Estimates, from a fitted model

For each compound: ML-estimated band gap [eV]; ML-estimated formation enthalpy [eV/at.]; ML-estimated thermal conductivity [W/(m K)]
MgMnO2 = 4.3, -2.58, 8.7
ZnIn1.2Al0.8Te4 = 1.8, -0.52, 1.76
CdTb2CuSe4 = 1.6, -1.43, 1.33
FeSrSO = 1.4, -1.94, 2.77
CoNd2O4 = 2.8, -3.01, 2.91
ZnSr2Br2O2 = 3.6, -2.52, 1.83
Ge0.29Sn0.71S = 1.3, -0.50, 0.93
BeSe0.96O0.04 = 3.9, -0.98, 37.5
Si0.5Ag0.5Ge0.5Pb1.75S4 = 1.9, -0.54, 0.465
AgBS2 = 3.4, -0.36, 1.51
MgAlAs0.06Bi0.94O4 = 3.5, -2.53, 2.67
BaPH10N3O5 = 5.7, -1.18, 0.99
Pd3Cs2O4 = 1.6, -1.00, 2.68
Ga2Se1.06Te1.94 (F-43m) = 1.2, -0.62, 2.00
Si3Ag3Bi4 = 0.35, 0.10, 1.35
GeBi4O7 = 2.9, -1.36, 1.22